Approximate values from a learned model for known or invented materials (not simulated directly)

Calculations on amorphous Si42Hf38Al20 oxynitride with 16% N with ML-r2SCAN with HSE06's shift (remark: a learned potential made the glass; this method failed a lab check) yield a predicted optical gap E_opt from Tauc extrapolation of 4.79 eV.
Calculations on K2(N3)Br [No. 127] with ML-r2SCAN yield a modulus of elasticity in shear of 12.4 GPa.
Calculations on manganese(IV) sulfate [No. 12] with ML-r2SCAN+U and HSE06 yield a static k value of 7.1.
With ML-HSE06, we obtain for Mg incorporated on the Cu sublattice in chalcopyrite-type CuPN2 (remark: further charges may be stable) a donor level (0/+) above Ev of 3.32 eV.
Calculations on amorphous As oxynitride with 52% N with ML-r2SCAN+rVV10 (remark: a learned potential made the glass) yield a modulus of elasticity of 60 GPa.
Calculations on Fm-3m ScSe(100) on Fm-3m LiF(100) with ML-r2SCAN+rVV10 with HSE06 band edges (remark: this method failed a lab check) yield an n-SBH of 4.70 eV.
With ML-r2SCAN+rVV10, we obtain for Ca4Sb2O (001) (I4/mmm) covered by Al (111) (Fm-3m) (remark: this method failed a lab check) a work of interfacial separation of 0.77 J m⁻².
Calculations on an a-Ni0.5Nb0.5O1.27N0.32/4H-SiC gate stack with ML-r2SCAN with hybrid band edges (remark: a learned potential made the glass; this method failed a lab check) yield a CBO (Ni0.5Nb0.5O1.27N0.32 relative to 4H-SiC) of -0.44 eV.